Estimated by a model fitted to DFT

| Formula | Space group | System | Method | Remark | Transition level above valence band (0/-1) [eV] |
|---|---|---|---|---|---|
| wurtzite GaN | P6₃mc | Zr-Li pair (Zr(Ga)–Li(Ga)) | ML-predicted HSE06 | shallow levels aren't counted | 0.72 |